# ML estimates for materials that may not exist

We ran ML-DFT-r2SCAN on NbAlMg₂O₆ (R3, no. 146) and found that its low-frequency dielectric constant is 16.5.

When Mg₃O₂F₄ (P4₂/mnm, no. 136) is calculated with ML-r²SCAN+U and HSE06, the low-frequency dielectric constant is 5.30.

When TaScO₄ (P2/c, no. 13) is calculated with ML-r²SCANh, the low-frequency dielectric constant is 20.2.

We ran ML-r²SCAN+U and HSE06 on Sn₃NiCu₃Co₆Hf₃O₂₄ (P1̄, no. 2) and found that its low-frequency dielectric constant is 13.8.

We ran ML-DFT-r2SCAN on SnTl₂S₃ (C2/m, no. 12) and found that its low-frequency dielectric constant is 22.1.

When Fe2W3O12 (Pbcn) is calculated with ML-DFT-r2SCAN, the low-frequency dielectric constant is 9.0.

We ran ML-DFT-r2SCAN on NaLi2V3S6 (P21) and found that its low-frequency dielectric constant is 18.7.

When HfAg₂F₆ (R3̄, no. 148) is calculated with ML-DFT-r2SCAN, the low-frequency dielectric constant is 9.1.